Estimates from a network trained on simulations for materials that may not exist (not first-principles results):

ML-r²SCAN gives SrSc2O4 (space group Pnma) a formation energy of -3.67 eV per atom.